Values estimated by a neural network:

Calculations on Mn2GaW (Cmmm) with ML-DFT-r2SCAN yield a plasma frequency ωp of 3.65 eV.

Calculations on Gd2ZrFe4Ni3Pb (C2/c) with ML-DFT-r2SCAN yield a modulus of rigidity (G) of 47.0 GPa.